Compound	Symmetry	Case	Functional	Remark	Result
SnIn₃Rh₄	I4/mmm	-	ML-DFT (r2SCAN)	-	ħω_p 5.26 eV
PdNiZr₄(221) slab	Cmmm	-	ML-DFT (r2SCAN)	-	specific surface energy 1.75 J m-2
crystalline PtTa electrode on amorphous HfO₂	-	-	ML-DFT (r2SCAN)	a learned potential made the glass; this method failed a lab check	effective gate work function φm,eff 4.20 eV
Sb3Se4Br	Cc	(10-1) surface	ML-DFT (r2SCAN)	-	specific surface energy 0.13 J m-2
a-Zr₂₆.₇La₄.₉Bi₃.₁O₆₅.₃	-	-	ML-r2SCAN+rVV10	a learned potential made the glass	E-modulus 119 GPa
Ru₃Cr₂V₃	Immm	-	ML-DFT (r2SCAN)	-	electrical resistivity at 300 K 27.2 uOhm cm
SrSi₆N₈ (100) with a MgSiAs₂ (101) overlayer	-	-	ML-r2SCAN+rVV10 with HSE06 band edges	-	valence band discontinuity ΔEv (positive if higher in MgSiAs₂) 1.79 eV
vanadium	P4₁32	dilute Ge solute	ML-DFT (r2SCAN)	-	solution energy relative to the elemental solute -1.44 eV
Cs2OsBr6	R-3	-	ML-hybrid DFT (HSE06)	-	predicted electronic band gap 1.31 eV
HgSbSO₂F₆	P2₁/c	-	ML-DFT (r2SCAN)	-	compression modulus 15.4 GPa
HfZr4C4	P-1	-	ML-DFT (r2SCAN)	-	shear modulus μ 139 GPa
W₃Ga₂Ba₆O₁₈	R-3m	-	ML-DFT (r2SCAN)	-	shear modulus μ 63 GPa
GaScMgCl₆	P-31c	-	ML-r2SCAN+rVV10	-	electron effective mass 3.8 m_e
Sc6IrAg5	Cmmm	(041) surface	ML-DFT (r2SCAN)	-	workfunction 3.24 eV
CuLaSbO	P4/nmm	-	ML-DFT (r2SCAN)	-	compression modulus 72 GPa
a-GeTeSe (atomic ratio Ge:Te:Se = 29:33:38)	-	-	ML-r2SCAN with HSE06's shift	a learned potential made the glass; this method failed a lab check	predicted optical gap E_opt from Tauc extrapolation 0.93 eV
C₄H₈CuN₂O₆	P2₁/c	-	ML-r2SCAN+rVV10	-	ΔHf -0.71 eV atom⁻¹
ScMn₃N₄	Pm-3m	-	ML-r2SCAN+rVV10	-	predicted electronic band gap 0.00 eV
RuFeZrNb	P-4m2	-	ML-DFT (r2SCAN)	-	shear modulus μ 69 GPa
NbAlBe₂O₆(10-11) slab	R-3	-	ML-DFT (r2SCAN)	-	specific surface energy 1.36 J m-2
Cr	Im-3m	dilute Ti solute	ML-DFT (r2SCAN)	-	solution energy relative to the elemental solute 0.39 eV
MgGeN₂ (010) on top of GaAs (100), fit 2	-	-	ML-r2SCAN+rVV10	this method failed a lab check	work of separation 1.71 J m-2
La₅Si₂AsO₃(310) slab	Im-3	-	ML-DFT (r2SCAN)	-	workfunction 2.56 eV
amorphous Al77Zr18Hf5 oxide	-	-	ML-r2SCAN with HSE06's shift	a learned potential made the glass; this method failed a lab check	predicted optical gap E_opt from Tauc extrapolation 5.60 eV